A fitted model's guesses for real and hypothetical materials (not simulated directly)

We ran ML-r2SCAN meta-GGA on ZnRuPdSi2 in I-4m2 and found that its predicted energy band gap is 0.00 eV.
When FrK4F5 in C2/m is calculated with ML-r2SCAN meta-GGA, the bulk modulus is 29.6 GPa.
We ran ML-r²SCAN+rVV10 with HSE06 band edges on a tetragonal MoSi2(001) contact to rhombohedral NaLuS2(10-14) (remark: this method failed a lab check) and found that its electron injection barrier is 1.15 eV.
When the (321) surface of Nb12AlInPt2 in Pm-3 is calculated with ML-r2SCAN meta-GGA, the surface formation energy is 2.36 J/m^2.
We ran ML-r²SCAN with HSE06 band edges on CuS2/BAs(001) (remark: this method failed a lab check) and found that its electron injection barrier is 1.05 eV.
We ran ML-r2SCAN meta-GGA on a (011)-oriented La2Ag2Sn surface in Cmmm and found that its surface formation energy is 0.85 J/m^2.
We ran ML-r²SCAN+rVV10 on the interface between Re(0001) and Si2N2O(110) (sinoite type) (remark: this method failed a lab check) and found that its interface separation energy is 2.16 J/m^2.
When CrGa3As4 in I-42m is calculated with ML-r2SCAN meta-GGA, the bulk modulus is 69 GPa.
When Ba2Au2Sb in C2/m is calculated with ML-r2SCAN meta-GGA, the electrical resistivity at 300 K is 108 μΩ-cm.
We ran ML-r²SCAN on a learned potential's paths on vacancy-mediated barium self-diffusion in Ba6Cr3TcO14 in Cc (ion charge: 3, path: the easiest) and found that its migration barrier is 1.83 eV.
When the interface between Sn(100) and In2O3(01−12) (corundum structure) is calculated with ML-r²SCAN+rVV10 with HSE06 band edges, the electron injection barrier is -0.35 eV.
When Na(110) on LiNbO3(11−20) (lithium niobate structure) is calculated with ML-r²SCAN+rVV10 with HSE06 band edges, the electron injection barrier is 0.30 eV.